{"formula": "Cr5In10Te24", "sg": "R3", "xc": "ML-r2SCAN+rVV10", "d ln μ/d ln V of the magnetic moment μ": 0.29}